Q: What does ML-r2SCAN meta-GGA give for Sc2Pd4GaSn (R-3m)?
A: The estimated band gap is 0.00 eV.

Task: estimate the ML-r²SCAN+rVV10 result for Mo1 Na1 O1 (Cmce).
Answer: estimated band gap 0.00 eV

Task: estimate the ML-r²SCAN+rVV10 with HSE06 band edges result for a Pm-3m TiIr3(110)/P4mm PbTiO3(100) stack (remark: this method failed a lab check).
Answer: electron barrier 0.64 eV

Task: estimate the ML-r²SCAN+rVV10, from the Fermi surface result for Cs1 Sb1 Sr2 (R-3m).
Answer: mean plasma frequency 1.48 eV

Task: estimate the ML-r²SCAN+rVV10 result for P4/mmm BaNb4O6(001) grown on P-3c1 Mg4Nb2O9(0001) (remark: this method failed a lab check).
Answer: work of separation 1.69 J/m²

Q: What does ML-r2SCAN meta-GGA give for Re2 Ru6 Tc1 Ti3 Tm6 (I4mm)?
A: The shear modulus is 69 GPa.

Q: What does ML-r²SCAN+U give for Ca2VO3 (C2/m)?
A: The shear modulus is 92 GPa.

Q: What does ML-r2SCAN meta-GGA give for a crystalline SbN gate electrode on a-HfO2 (remark: a learned potential made the glass)?
A: The unrelaxed work of separation is 1.00 J/m².

Q: What does ML-r2SCAN meta-GGA give for a dilute Bi solute in Sr (P63/mmc)?
A: The heat of solution from its element is -2.02 eV.

Task: estimate the ML model of a dielectric-dependent hybrid + spin-orbit coupling result for the junction between β-Al1.5Ga0.5O3 and β-Al0.75Ga1.25O3 (substrate: β-Ga2O3(010)) (remark: this method failed a lab check).
Answer: hole barrier from the first layer into the second -0.15 eV

Task: estimate the ML-r²SCAN+U result for the (001) surface of SrTm2CoO5 (Pnma) (from the bulk band edges) (remark: 4f levels left out).
Answer: ionization potential 4.65 eV

Q: What does ML-r2SCAN meta-GGA give for Ag1 Ga6 (P4/mmm)?
A: The estimated band gap is 0.00 eV.

Task: estimate the ML-r²SCAN+rVV10 result for As2 Be2 Sr1 (Fddd).
Answer: electron effective mass 0.43 m_e

Task: estimate the ML-r²SCAN with HSE06 band edges result for F at the O position (F_{O}) in Be2 O4 Si1 (P-3m1) (remark: further charges may be stable).
Answer: transition level above valence band (+1/0) 5.70 eV

Q: What does ML-r²SCAN with hybrid band edges give for a-La0.7Si0.3O1.65 in contact with 4H-SiC (remark: a learned potential made the glass; this method failed a lab check)?
A: The electron barrier is 1.24 eV.

Task: estimate the ML-HSE06 hybrid DFT result for a native Nd interstitial (Nd_{i}) in Nd1 O4 Ta1 (C2/c) (remark: further charges may be stable; 4f levels left out).
Answer: transition level above valence band (+1/0) 4.67 eV

Q: What does ML-r²SCAN+rVV10 give for Cd1 Co2 In12 Rh1 (C2/m)?
A: The plasma frequency is 3.37 eV.

Q: What does ML-r2SCAN meta-GGA give for Ba2Zn4Ga3Sn (P-4m2)?
A: The shear modulus is 28.9 GPa.

Q: What does ML-r2SCAN meta-GGA give for Ba5(AsO4)3Cl (P63/m)?
A: The electron effective mass is 0.47 m_e.

Q: What does ML-r2SCAN meta-GGA give for a (110)-oriented Pt15 Sn1 Zn4 surface (P4/mmm)?
A: The surface energy is 1.75 J/m2.

Task: estimate the ML-r²SCAN+rVV10 result for a (10-12)-oriented Hg1 S1 surface (P63/mmc) (from the bulk band edges).
Answer: ionization potential 5.78 eV

Q: What does ML-r²SCAN+rVV10 give for R-3m RbNdO2(0001) on Fm-3m BaO(100) (remark: this method failed a lab check)?
A: The work of separation is 0.19 J/m².

Task: estimate the ML-r²SCAN+rVV10 result for Ag(111) on PbWO4(001) (scheelite structure) (remark: this method failed a lab check).
Answer: work of separation 0.53 J/m²

Q: What does ML-r²SCAN+rVV10 with HSE06 band edges give for a R-3m Ti5Al2C3(0001)/P-3m1 CaMg2As2(0001) stack (remark: this method failed a lab check)?
A: The electron barrier is 0.25 eV.